Surrogate-model predictions

rutile-type IrO<sub>2</sub>(101)/rhombohedral NdAlO<sub>3</sub>(0001) junction / ML-predicted r2SCAN+rVV10 (remark: this method failed a lab check: work of separation) / work of separation: 2.08 J/m²
hexagonal BaAg<sub>5</sub>(0001)/tetragonal Hf<sub>3</sub>Si<sub>2</sub>(100) junction / ML-predicted r2SCAN+rVV10 / work of separation: 2.61 J/m²
P42/mnm MgF2(100) on P3221 SiO2(10-11) / ML-predicted r2SCAN+rVV10 / work of separation: 1.66 J/m²
orthorhombic Cr<sub>3</sub>C<sub>2</sub>(100)/tetragonal MnPd(001) junction / ML-predicted r2SCAN+rVV10 / work of separation: 4.55 J/m²
Fm-3m ScB12(111) on Fm-3m VH2(111) / ML-predicted r2SCAN+rVV10 / work of separation: 4.87 J/m²
tetragonal TiAl(101)/B1 CdO(100) junction / ML-predicted r2SCAN+rVV10 (remark: this method failed a lab check: work of separation) / work of separation: 3.08 J/m²
CsCl-type ErMg(110)/orthorhombic antiperovskite Ba<sub>3</sub>GeO(010) junction / ML-predicted r2SCAN+rVV10 (remark: this method failed a lab check: work of separation) / work of separation: 1.17 J/m²
tetragonal CdZnTe<sub>2</sub>(001) [zincblende (100)]/tetragonal Ga<sub>2</sub>AsP(001) [zincblende (100)] junction / ML-predicted r2SCAN+rVV10 / work of separation: 0.65 J/m²